Machine-learning estimates, not calculations

formula  theory  remark  work of separation (WoS) [J m-2]
orthorhombic AlGaN2 (010) [wurtzite (10-10)]/tetragonal Th2N2Te (103) interface  ML-r2SCAN+rVV10  -  1.3
hexagonal Be (10-11)/cubic NaBr (110) interface  ML-r2SCAN+rVV10  this method failed a lab check: work of separation  0.4
trigonal SiO2 (10-10)/rhombohedral MnTiO3 (01-12) interface  ML-r2SCAN+rVV10  -  3.7
cubic NbIr3 (100)/tetragonal Ba2PbO4 (001) interface  ML-r2SCAN+rVV10  this method failed a lab check: work of separation  2.3
rhombohedral PdCoO2 (01-12)/rhombohedral BaTiO3 (11-20) interface  ML-r2SCAN+rVV10  this method failed a lab check: work of separation  0.9
orthorhombic NiSb2 (010)/rhombohedral NaLuS2 (10-14) interface  ML-r2SCAN+rVV10  this method failed a lab check: work of separation  0.4
hexagonal Er (0001)/cubic Rb2O (100) interface  ML-r2SCAN+rVV10  this method failed a lab check: work of separation  0.3
cubic ScAl3 (111)/cubic Ag (111) interface  ML-r2SCAN+rVV10  -  2.3